# Approximate values from a learned model for known or invented materials (not simulated directly)

Mo3MnGa3Ge2 (P-62m), Ga and Ge on each other's sites, charge: 0 by ML-DFT-r2SCAN => total energy change on exchanging the positions of two nearby atoms -0.05 eV